formula & space group & system & functional & remark & result \\
\hline
Ti6Sn3C3N & P-3m1 & - & ML-hybrid DFT (HSE06) & - & estimated band gap 0.00 eV \\
Zn$_{3}$P$_{4}$Pd$_{20}$Se$_{2}$ & No. 146 & (0001) slab & ML-RPBE & - & adsorption energy of OH by RPBE 0.66 eV \\
ordered Hf$_{0.5}$Zr$_{0.5}$O$_{2}$ & No. 4 & barium incorporated on the zirconium sublattice, in the growth that favours it most & ML-r2SCAN with HSE06 band edges & further charges may be stable & formation energy with Fermi level in mid gap 2.68 eV \\
AlMnB$_{4}$ & No. 55 & (2 3 0) slab & ML-DFT (r2SCAN) & - & surface energy 1.94 J/m2 \\